A fitted model's guesses for known or invented materials

Na2HAsO4 (space group P2_1/c, monoclinic); ML-r2SCAN; optical permittivity ε_opt: 2.45
Tl(OH)F2·H2O (space group Cm, monoclinic); ML-r2SCAN+rVV10; hole effective mass mh*: 4.0 m_0